Estimated by a model fitted to DFT

surrogate r²SCAN+rVV10 predicts that a film of cubic LiZn(111) on antifluorite Li2O(111) (remark: this method failed a lab check: work of separation) has a work of separation of 0.6 J/m².
surrogate r²SCAN+rVV10 gives a film of delafossite PtCoO2(01-12) on orthorhombic CsCuO(110) (remark: this method failed a lab check: work of separation) a work of separation of 0.6 J/m².
surrogate r²SCAN+rVV10 predicts that P63mc ZnO(11-20) on I4/mmm K2HgO2(001) has a work of separation of 0.9 J/m².
surrogate r²SCAN+rVV10 gives a film of monoclinic NbAs2(20-1) on cubic V3Sb(100) a work of separation of 3 J/m².